Output of a DFT surrogate for possibly hypothetical materials.

- tetragonal CaIr<sub>2</sub>Ge<sub>2</sub> in P4/nmm, No. 129: ML-HSE06 predicted band gap 0.00 eV
- junction between β-(Al<sub>x</sub>Ga<sub>1−x</sub>)<sub>2</sub>O<sub>3</sub> (x = 0.625) and β-Al<sub>x</sub>In<sub>1−x</sub>GaO<sub>3</sub> (x = 0.75) (substrate: β-Al<sub>1.25</sub>In<sub>0.5</sub>Ga<sub>0.25</sub>O<sub>3</sub>(−201)): an ML model of a dielectric-dependent hybrid+SOC (remark: this method failed a lab check) conduction band offset E<sub>c</sub>(β-Al<sub>0.75</sub>In<sub>0.25</sub>GaO<sub>3</sub>) − E<sub>c</sub>(β-Al<sub>1.25</sub>Ga<sub>0.75</sub>O<sub>3</sub>) -0.46 eV
- junction between β-(Al<sub>x</sub>Ga<sub>1−x</sub>)<sub>2</sub>O<sub>3</sub> (x = 0.75) and β-Al<sub>0.5</sub>In<sub>0.25</sub>Ga<sub>1.25</sub>O<sub>3</sub> (substrate: β-Ga<sub>2</sub>O<sub>3</sub>(001)): an ML model of a dielectric-dependent hybrid+SOC (remark: this method failed a lab check) conduction band offset E<sub>c</sub>(β-Al<sub>0.5</sub>In<sub>0.25</sub>Ga<sub>1.25</sub>O<sub>3</sub>) − E<sub>c</sub>(β-Al<sub>1.5</sub>Ga<sub>0.5</sub>O<sub>3</sub>) -1.07 eV
- monolayer SnSe2 on Al(100): ML-r2SCAN+rVV10 work of separation without relaxation 5.86 J/m²
- trigonal ScRhTe<sub>2</sub> in P-3m1, No. 164: ML-r²SCAN resistivity ρ at 300 K 63 μΩ cm
- tetragonal La<sub>2</sub>SiH<sub>2</sub> in I4/mmm, No. 139: ML-r²SCAN B<sub>0</sub> 59 GPa
- glassy tantalum lanthanum oxide (La/(Ta+La) = 0.1): ML-r2SCAN+rVV10 (remark: a learned potential made the glass) gravimetric density 7.44 g/cm³
- trigonal BaLa<sub>6</sub>Si<sub>3</sub>B<sub>6</sub>O<sub>24</sub>F<sub>2</sub> in P3m1, No. 156: ML-r²SCAN electronic dielectric constant 3.42
- monoclinic Li<sub>4</sub>Ni<sub>3</sub>Zr<sub>5</sub>O<sub>16</sub> in Cm, No. 8: ML-HSE06, on the structure from r2SCAN+U electronic dielectric constant 4.57
- glassy Ge–As–Te (23 at.% Ge, 14 at.% As and 63 at.% Te): an ML model of a learned potential specific mass 5.25 g/cm³
- hexagonal Ga<sub>2</sub>SnTe<sub>3</sub>Rh<sub>3</sub>Se<sub>6</sub> in P-6m2, No. 187: ML-r2SCAN+rVV10 predicted band gap 0.00 eV
- melt-quenched amorphous Co–Fe–Zr–B (81 at.% Co, 9 at.% Fe, 6 at.% Zr and 4 at.% B): ML-r²SCAN (remark: a learned potential made the glass; the modulus is about 15% above a fully relaxed glass's) elastic modulus 150 GPa
- tetragonal Au1 Cu3 Mn8 N6 O1 in I4/mmm: ML-r²SCAN ħω_p 2.42 eV
- monoclinic La<sub>3</sub>Lu<sub>4</sub>Al<sub>5</sub>Ga<sub>2</sub>Si<sub>4</sub> in Pm, No. 6: ML-r²SCAN predicted band gap 0.00 eV
- P63/mmc AuSn(10-10) on Fm-3m MgO(100), fit 2: ML-r2SCAN+rVV10 with HSE06 band edges (remark: this method failed a lab check) E<sub>c</sub> − E<sub>F</sub> at the interface 3.94 eV
- orthorhombic La<sub>3</sub>Mg<sub>2</sub>Pd<sub>3</sub>Tl in Amm2, No. 38, Mg and Tl on each other's sites, charge: 0: ML-r²SCAN antisite pair formation energy (nearby sites) 0.27 eV
- SrCu2BiPd2 in Cccm: ML-r²SCAN ħω_p 4.16 eV
- amorphous SiO2/HfO2 with an oxide layer of 50% Ga and 50% In, at 10.9×10¹⁴ cations/cm²: ML-r²SCAN (remark: a learned potential made the glass; this method failed a lab check; the HfO2 is largely crystalline) threshold voltage shift ΔV<sub>th</sub> -0.037 V
- KYS<sub>2</sub> (10-11) deposited on CaHBr (001): ML-r2SCAN+rVV10 with HSE06 band edges valence band offset E<sub>v</sub>(KYS<sub>2</sub>) − E<sub>v</sub>(CaHBr) 1.60 eV
- WSi<sub>2</sub>/InAlAs<sub>2</sub> (001) stack: ML-r²SCAN interfacial energy σ 2.03 J/m²
- tetragonal Ba<sub>5</sub>Hg<sub>3</sub>O in P4/nmm, No. 129: ML-HSE06 predicted band gap 0.00 eV
- orthorhombic Y<sub>3</sub>Zn<sub>11</sub> in Immm, No. 71: ML-PBEsol resistivity ρ at 300 K 31.4 μΩ cm
- orthorhombic AgC<sub>3</sub>OAs<sub>3</sub> in Pbca, No. 61, (001) surface plane: ML-r²SCAN ionisation energy 5.39 eV
- SrSb<sub>2</sub>O<sub>6</sub> (11-20) deposited on CsAu (100): ML-r2SCAN+rVV10 with HSE06 band edges valence band offset E<sub>v</sub>(SrSb<sub>2</sub>O<sub>6</sub>) − E<sub>v</sub>(CsAu) -3.26 eV